Formula  Space group  System  Method  Result
SrCaNi(PO4)2  P-1  -  ML-HSE06 hybrid DFT  electronic permittivity 2.82
UCrB4  Pbam, orthorhombic  -  ML-r2SCAN meta-GGA  shear modulus 214 GPa
Mn3FeCu4Se8  P213, cubic  (1 0 0) surface plane, from the bulk band edges  ML-HSE06 hybrid DFT  ionization energy 6.04 eV
Rh2NbGa  I4/mmm, tetragonal  (1 1 0) surface plane  ML-r2SCAN meta-GGA  surface energy 2.25 J/m2